Crystal & Space group & Case & Functional & Remark & Result \\
\hline
K2O(111) on top of ZnSnF6(01-12) & - & - & ML-r²SCAN+rVV10 & this method failed a lab check & work per unit area to separate the interface into two free surfaces 0.6 J/m² \\
a-Ge43Sb57 (at.%) & - & - & ML-r²SCAN+D3 & a learned potential made the glass & formation energy E_f 0.0 eV per atom \\
amorphous Ta58Nb16Ti15La11 oxide & - & - & ML-r²SCAN & a learned potential made the glass & low-frequency dielectric constant 21 \\
LiCu3Ge2O6 & R-3c & - & ML-r²SCAN & without LO-TO splitting & highest phonon wavenumber at q = 0 (without LO–TO splitting) 762 cm-1 \\
TaON(11-1)/BaTe(100) stack & - & - & ML-r²SCAN+rVV10 with HSE06 band edges & - & Ev(TaON) - Ev(BaTe) -1.9 eV \\
CaTa15N16 & Fmm2 & - & ML-r²SCAN & - & enthalpy of formation -1.3 eV per atom \\
CaSnF6(01-12)/Ca4P2O(001) stack, coincidence cell 2 & - & - & ML-r²SCAN+rVV10 with HSE06 band edges & - & Ev(CaSnF6) - Ev(Ca4P2O) -6.6 eV \\
LaMgPt & I4/mcm & - & ML-r²SCAN & - & elastic shear modulus 20 GPa \\
V5Si3 on 3C-SiC(110) & - & - & ML-r²SCAN & - & energy per unit interface area 2.8 J/m² \\
CaAs2O6 & P-31m & F substituting for O & ML-HSE06 & further charges may be stable & ε(+/0) − Ev 4.5 eV \\
ZnSe/Ga0.4375In0.5625P interface on GaSb(110) & - & - & ML-HSE06 + spin-orbit coupling & this method failed a lab check & Ev(ZnSe) - Ev(In0.5625Ga0.4375P) -0.5 eV \\
MnFeVO5 & Cmc2_1 & Mn vacancy diffusion, ion charge: 3, path: the easiest & ML-r²SCAN+U on a learned potential's paths & - & diffusion energy barrier 1.1 eV \\